Learned estimates of DFT results for known or invented materials:

crystal  space group  case  method  remark  result
bilayer TaCuSe4  -  -  ML-r²SCAN+rVV10  this method failed a lab check  work of adhesion (W<sub>ad</sub>) 0.342 J/m2
B<sub>6</sub>O<sub>3</sub>N<sub>4</sub>  No. 43  -  ML-DFT-HSE06  -  predicted band gap 5.72 eV
amorphous Si77Zr12La11 oxynitride with 60% N  -  -  ML-DFT-r2SCAN  a learned potential made the glass  low-frequency dielectric constant 11.4
Y2Si2O7  C2/m  Al on Si's site, in the growth that favours it most  ML-r²SCAN with HSE06 band edges  further charges may be stable  formation energy with the Fermi level at midgap 0.20 eV
ZnAu<sub>2</sub>Cl<sub>8</sub>  No. 14  Mn atom occupying a Zn lattice site (MnZn), in the growth regime where the defect forms most readily  ML-r²SCAN with HSE06 band edges  further charges may be stable  formation energy with the Fermi level at midgap -0.08 eV
V2Rh3Pt3  Pmmm  -  ML-DFT-r2SCAN  -  bulk elastic modulus 267 GPa
Sr<sub>3</sub>In<sub>2</sub>TeO<sub>9</sub>  No. 164  -  ML-DFT-r2SCAN  -  effective mass of holes 1.86 m_0
CdBeSe<sub>2</sub>  No. 33  -  ML-r²SCAN and r²SCAN+rVV10  -  total (electronic + ionic) dielectric constant 9.1
Sc<sub>5</sub>RhAl<sub>4</sub>  No. 123  -  ML-DFT-r2SCAN  -  electrical resistivity at 300 K 25.9 uOhm cm
ZnAlAsS  No. 160  -  ML-DFT-r2SCAN  -  effective mass of electrons 0.216 m_0
Bi<sub>3</sub>O<sub>2</sub>S<sub>2</sub>I (105)  No. 107  -  ML-r²SCAN+rVV10  -  surface energy per unit area 0.53 J/m2
Nd5Fr2Cl9  P-1  -  ML-DFT-r2SCAN  -  effective mass of holes 2.56 m_0
C<sub>6</sub>H<sub>14</sub>N<sub>4</sub>  No. 14  N-site vacancy (VN)  ML-r²SCAN with HSE06 band edges  further charges may be stable  donor level (0/+) above E<sub>v</sub> 1.22 eV
Hf<sub>4</sub>Sc<sub>2</sub>N<sub>5</sub>  No. 12  -  ML-DFT-r2SCAN  -  shear modulus μ 144 GPa
Ba<sub>2</sub>TaVS<sub>6</sub>  No. 12  -  ML-r²SCAN+rVV10  -  formation enthalpy -1.76 eV per atom
I41md TaP(001) on Fm-3m PbTe(100)  -  -  ML-r²SCAN+rVV10 with HSE06 band edges  this method failed a lab check  n-type Schottky barrier height 0.01 eV
MgFeO<sub>2</sub>  No. 11  -  ML-r²SCAN+U  -  effective mass of holes 11.1 m_0
monolayer HfS2 on In(101)  -  -  ML-r²SCAN+rVV10  -  ideal work of separation (unrelaxed) 0.50 J/m2
Rh<sub>2</sub>In<sub>3</sub>Sn (113)  No. 42  -  ML-DFT-PBEsol  -  surface energy per unit area 1.05 J/m2
a-Ni–Si–B–P (3 at.% Ni, 7 at.% Si, 77 at.% B and 13 at.% P)  -  -  ML-DFT-r2SCAN  a learned potential made the glass  material density 4.51 g/cm3
KTa0.25Sb0.75O3/BaSn0.25Ti0.75O3 on SrZr0.25Hf0.75O3(001)  -  -  an ML model of a dielectric-dependent hybrid + spin-orbit coupling  this method failed a lab check  electron barrier from KTa<sub>0.25</sub>Sb<sub>0.75</sub>O<sub>3</sub> into BaSn<sub>0.25</sub>Ti<sub>0.75</sub>O<sub>3</sub> 1.17 eV
Hf<sub>3</sub>Ti<sub>2</sub>Ge<sub>3</sub> (0001)  No. 193  -  ML-DFT-r2SCAN  -  workfunction 3.43 eV
a-Ge-B-La-O-N (cation ratio Ge:B:La = 71:16:13, N/(N+O) = 0.43)  -  -  ML-r²SCAN+rVV10  a learned potential made the glass  Young's modulus of elasticity 89 GPa
C<sub>14</sub>H<sub>14</sub>N<sub>2</sub>S<sub>3</sub> (10-1)  No. 2  from the bulk band edges  ML-DFT-r2SCAN  -  ionisation energy 4.89 eV